ML-r²SCAN+rVV10 predicts that boron tribromide (P63/m, No. 176) has a distance to the next valence band of 0.002 eV.

ML-r²SCAN+rVV10 predicts that PaCBr (R-3m, No. 166) has a distance to the next valence band of 0.574 eV.

ML-r²SCAN predicts that strontium yttrium gallium oxide (Sr6Y2Ga4O15) (C2, No. 5) has a distance to the next valence band of 0.003 eV.

ML-r²SCAN+rVV10 predicts that Na2CdOF2 (I4/mmm) has a distance to the next valence band of 0.182 eV.

ML-r²SCAN+rVV10 predicts that C9H14Br2P4 (P21/m, No. 11) has a distance to the next valence band of 0.001 eV.

ML-r²SCAN+rVV10 predicts that WMo3Te2Se6 (P3m1, No. 156) has a distance to the next valence band of 0.178 eV.

ML-r²SCAN+rVV10 gives Ca10As5At3I2 (R-3m, No. 166) a distance to the next valence band of 0.000 eV.

ML-r²SCAN predicts that langasite-type La3Zn3SbSi2O14 has a distance to the next valence band of 0.002 eV.

ML-r²SCAN+rVV10 predicts that RbYPo2 (R-3m) has a distance to the next valence band of 0.000 eV.

ML-r²SCAN+rVV10 gives rubidium silver aluminum antimonide (Rb6Ag3AlSb4) (P63/mmc, No. 194) a distance to the next valence band of 0.003 eV.

ML-r²SCAN gives beta-lead orthovanadate a distance to the next valence band of 0.010 eV.

ML-r²SCAN+rVV10 gives RbLaSnBr6 (P-31c) a distance to the next valence band of 0.001 eV.

ML-r²SCAN gives RaCa(CS3)2 (P1, No. 1) a distance to the next valence band of 0.155 eV.

ML-r²SCAN predicts that TlHTeOF4 (P21, No. 4) has a distance to the next valence band of 0.057 eV.

ML-r²SCAN gives Sm4GaSbS9 (Aea2, No. 41) a distance to the next valence band of 0.000 eV.

ML-r²SCAN gives BaAgCuGeTe4 (P31, No. 144) a distance to the next valence band of 0.011 eV.

ML-r²SCAN+rVV10 predicts that C30H24Br2F8O2 (P-1, No. 2) has a distance to the next valence band of 0.280 eV.

ML-r²SCAN predicts that Na2CaMg2H8 (R-3m) has a distance to the next valence band of 0.403 eV.

ML-r²SCAN+rVV10 gives Ba5PdSe4 (I4/mmm) a distance to the next valence band of 0.583 eV.

ML-r²SCAN+rVV10 gives HgIn2Te3S (P1, No. 1) a distance to the next valence band of 0.029 eV.

ML-r²SCAN gives KCd4As2P (P4/mmm, No. 123) a distance to the next valence band of 0.001 eV.

ML-r²SCAN predicts that Ge(TiO3)2 (P21/c, No. 14) has a distance to the next valence band of 0.043 eV.

ML-r²SCAN predicts that Ca3Rb2Ge4O14 (C2/c, No. 15) has a distance to the next valence band of 0.002 eV.

ML-r²SCAN+rVV10 predicts that GaPCl (R-3m, No. 166) has a distance to the next valence band of 0.038 eV.